Q: What does ML-r²SCAN+rVV10 give for P-3m1 HfS2(0001) on Fm-3m CaO(100)?
A: The interfacial dipole is 0.89 eV.

Task: estimate the ML-r²SCAN+rVV10 result for P63/mmc Ti(0001) on Pnma NdRhO3(100).
Answer: interfacial dipole 0.54 eV

Q: What does ML-r²SCAN+rVV10 give for molybdenum phosphide (10$\bar{1}$0) (P$\bar{6}$m2) on an OsAs$_{2}$(010) (Pnnm) substrate?
A: The interfacial dipole is 0.71 eV.

Q: What does ML-r²SCAN+rVV10 give for lithium bromide (100) (Fm$\bar{3}$m) on a calcium oxide (100) (Fm$\bar{3}$m) substrate?
A: The interfacial dipole is 1.33 eV.